# ML estimates for real and hypothetical materials

Formula, Method, Remark, DC dielectric constant
a-Hf0.46Ti0.29W0.25O2.25, ML-r²SCAN, a learned potential made the glass, 17.6
a-Hf0.47Sc0.42Ti0.11O1.79, ML-r²SCAN, a learned potential made the glass, 20.8
amorphous Hf61Ba19Si11Al9 oxide, ML-r²SCAN, a learned potential made the glass, 14.5
a-Ge0.26Se0.51S0.23, ML-r²SCAN, a learned potential made the glass, 6.83
a-Sn0.48Ga0.35In0.17O1.74, ML-r²SCAN, a learned potential made the glass, 14.0
a-Ca0.74Lu0.19Si0.07O1.165, ML-r²SCAN, a learned potential made the glass, 13.5
a-Ca0.46Al0.29W0.25O1.645, ML-r²SCAN, a learned potential made the glass, 11.1
amorphous Si47Ba34Al15Y4 oxynitride with 44% N, ML-r²SCAN, a learned potential made the glass, 11.7
amorphous Ta78Zr18La4 oxide, ML-r²SCAN, a learned potential made the glass, 19.8
a-Ge0.39Si0.23Se0.38, ML-r²SCAN, a learned potential made the glass, 14.4
a-Ga0.3As0.26S0.44, ML-r²SCAN, a learned potential made the glass, 11.7
a-Ge0.47Si0.21Se0.32, ML-r²SCAN, a learned potential made the glass, 16.1